ML-DFT (r2SCAN) gives a TaC contact on ZnO(000-1) an energy per unit interface area of -1.8 J/m^2.

ML-DFT (r2SCAN) predicts that a Lu$_{3}$Si$_{5}$ contact on InAs(001) has an energy per unit interface area of 0.2 J/m^2.

ML-DFT (r2SCAN) gives a PdGa$_{5}$ contact on AlSb(110) an energy per unit interface area of 0.4 J/m^2.

ML-DFT (r2SCAN) predicts that a Ti$_{5}$Si$_{3}$ contact on ZnO(000-1) has an energy per unit interface area of -2.1 J/m^2.

ML-DFT (r2SCAN) predicts that Gd on AlGaN2(0001) has an energy per unit interface area of -2.0 J/m^2.

ML-DFT (r2SCAN) gives a ScAu contact on AlGaN$_{2}$(10-10) an energy per unit interface area of -0.8 J/m^2.

ML-DFT (r2SCAN) gives AgZn on Si(110), with segregated Se an energy per unit interface area of 0.7 J/m^2.

ML-DFT (r2SCAN) predicts that a Ti$_{2}$Pd$_{3}$ contact on InAlP$_{2}$(001) has an energy per unit interface area of 0.1 J/m^2.

ML-DFT (r2SCAN) predicts that Sn on GaAs(001) has an energy per unit interface area of 0.4 J/m^2.

ML-DFT (r2SCAN) predicts that a Sc$_{5}$Si$_{3}$ contact on AlP(001) has an energy per unit interface area of 0.1 J/m^2.

ML-DFT (r2SCAN) gives a NbAl$_{3}$ contact on ZnS(110) an energy per unit interface area of 1.0 J/m^2.

ML-DFT (r2SCAN) predicts that a Zr$_{3}$Au contact on ZnS(001) has an energy per unit interface area of -0.7 J/m^2.